Properties predicted by machine learning for real and hypothetical materials:

compound	space group	functional	remark	result
MnTaSbO6	C2/c	ML-r2SCAN+U	-	TCW -17 K
Zn2Si4At4PtSe4	P2_1	ML-r2SCAN meta-GGA	-	max. longitudinal piezo voltage constant g 46 mV m/N
Bi2Be4O7	P63mc	ML-GGA-PBEsol	-	mean atomic volume 10 Å3/atom
LiAlPd6	P4/mmm	ML-r2SCAN meta-GGA	-	lowest Drude plasma frequency 5.2 eV
a-Y–Nb–Sc–O (15.9 at.% Y, 13.8 at.% Nb, 4.8 at.% Sc and 65.5 at.% O)	-	ML-r2SCAN with HSE06's shift	a learned potential made the glass; this method failed a lab check	optical constant n at 633 nm 2.11
ScPd4ZnAl2	R-3m	ML-r2SCAN meta-GGA	-	Im ε_inter at ħω = 1.5 eV 11
Sr4HfPd3O12	R-3m	ML-r2SCAN meta-GGA	-	predicted aV (lowest direct gap) -2.4 eV
FeNbI6	Fm-3m	ML-HSE06 hybrid DFT	-	electronic zero-frequency reflectivity R(0) 0.18